Estimates, from a fitted model

For each compound: ML-estimated enthalpy of formation [eV/atom]; ML-estimated heat conductivity [W/(m K)]; ML-estimated volume per atom [Å³]; ML-estimated highest Γ-point phonon frequency [cm⁻¹]; ML-estimated bulk modulus [GPa]
Sn₂NCl₅ | -0.89 1.2 26 692 17.3
V2Ca8O13 | -3.15 3.0 13.6 796 92
Ce3Si13Pd4 | -0.61 13 17.5 422 115
Co₂.₄Ni₀.₆O₄ | -1.34 7.7 9.4 659 199
Ce₀.₇Eu₀.₃O₁.₉₂₅ | -3.71 6.3 13.5 538 182
SmIO | -2.99 2.8 25 464 38.2
FeLa₃H₁₂ | -0.54 2.7 10.2 1731 61
Be₄Ge₂O₉H₂ | -2.35 7.3 9.4 2134 78
RhGdO₃ | -2.45 4.8 11.6 639 191
C222 K₂H | -0.11 38 37 463 7.6
Mg₂.₇Be₀.₃Bi₂ | -0.28 1.5 27 348 40.8
ZnTeO₄ | -1.38 11 11.2 803 162
Si₂Sn | 0.04 35 24 451 74
TaBrF8 | -2.31 1.0 16.0 783 11.7
Ni₂Cu | -0.01 120 11.2 290 169
Li1.53In0.47 | -0.24 40 18.5 380 24.8
AsFGeO3 | -1.81 2.1 14.9 932 19.2
PtNd₁₂Cs₂S₉Br₂₂ | -2.15 0.56 30 278 28.6
HfAl₀.₆₇Zn₂.₃₃ | -0.36 29 16.4 294 108
W₂Mg₃Cs₄I₁₂Cl₆ | -1.29 0.55 37 320 13.3
P4̄3m Nb₀.₉₂Sb₀.₀₈Cu₃Se₄ | -0.55 3.3 22 303 38.1
Ba₅CrO₈ | -2.81 1.2 18.3 754 68
Sn₁₄H₁₀ | 0.11 15 21 1095 27.9
molybdenum tetrachloride | -1.02 3.1 24 446 17.3